All values below are estimates from a machine-learned model of what the named method would give, not calculations or measurements. Some random noise has been added.

At the estimated HSE06 level, the binding energy (positive if they attract) (between neutral defects) for a vacancy of Zr next to interstitial Ag in HfZrO4 (Pc, an ordered alloy) is 8.5 eV.
For a system consisting of the Ni (001)/TiO2-terminated SrTiO3 (001) (cubic perovskite type) stack with 2/3 ML of sulfur between the layers (remark: this method failed a lab check: a work of adhesion's change between two substrates), the estimated r2SCAN+rVV10 relaxed film-substrate work of separation is 0.4 J m⁻².
Estimated HSE06 predicts the pair binding energy for neutral defects (positive if bound) for a substitutional O impurity at the Ge site paired with a substitutional Y impurity at the Ge site in zinc blende Si₀.₅Ge₀.₅ (#216, an ordered alloy) to be 4.04 eV.
Within estimated HSE06, the association energy (neutral defects, isolated defects minus complex) for the W-Ru pair (W_Si–Ru_i) in silicon comes to about 1.41 eV.
The short answer is that the estimated r2SCAN interfacial dopant segregation energy for the VSi2 (CrSi2 type)/Si (110) heterointerface hosting one magnesium atom in place of a host Si atom (remark: an idealized interface) is -2.9 eV.
In this work, the binding energy (neutral pair from neutral constituents, positive = bound) for the Li-Cu pair (Li_{i}–Cu_{i}) in zinc blende Si0.5Ge0.5 (F-43m, #216, alloy with ordered site occupancy) at the estimated HSE06 level is 0.5 eV.
Modelling the defect in germanium (Ge) made by adding an interstitial nitrogen atom to a vacancy whose nearest neighbours include one N with estimated HSE06, one finds that the interstitial trapping energy (energy before capture minus energy after, neutral charge states throughout) is 2.76 eV.
In estimated HSE06, the total binding energy (fully separated minus clustered, neutral charge states throughout) associated with a vacancy whose nearest neighbours include one Bi and three B in diamond cubic Si (Fd-3m) is 4.32 eV.
Estimated HSE06 pairing energy (neutral defects, isolated defects minus complex) for the F(O)-Li(Cu) associate in Cu2O (No. 224): 1.26 eV.
Entry for Ti (0001) on ScN (001) (rock salt type) with 5.0e14 atoms/cm² of boron where the two meet (remark: this method failed its lab check): estimated r2SCAN+rVV10 work of separation (relaxed separated slabs minus the joined interface, per unit area, with the impurity on its preferred side) = 2.5 J m⁻².
The short answer is that the estimated r2SCAN best-site segregation energy for YZn on Si (110) with cobalt at an interstitial site at the interface (remark: an idealized interface) is about -2.3 eV.
For the binding energy (positive if they attract) (between neutral defects) of the Au(Zn)–O(i) complex in cubic zinc telluride, estimated HSE06 yields 0.7 eV.
Property: binding energy (positive if they attract) (between neutral defects); system: the (F_O–Bi_O) defect complex in baddeleyite (ZrO2); estimated HSE06 value: about 2.3 eV.
As for the complex formed when the sulfur interstitial joins a vacancy whose nearest neighbours include one P in Si-I (remark: all defects neutral), the stepwise interstitial binding energy with estimated HSE06 comes out at 4.90 eV.
For tellurium occupying one Ge site at the interface of GdSi2 on Ge (111) (remark: an idealized interface), we find the estimated r2SCAN solute segregation energy (energy with the dopant at its preferred interface site less that with it in the semiconductor) to be about -3.0 eV.
This section concerns aluminum at an interstitial site attached to the vacancy-dopant cluster N3V in diamond cubic Si (Fd3̄m, cubic), whose trapping energy (energy released when the neutral cluster binds one more neutral interstitial) in estimated HSE06 is 2.9 eV.
